The ML-estimated fundamental gap of Cs2Mg2(SO4)3 equals 7.4 eV.
Example 2.3. Ho2(CrO4)3 has an ML-estimated band gap of 2.63 eV.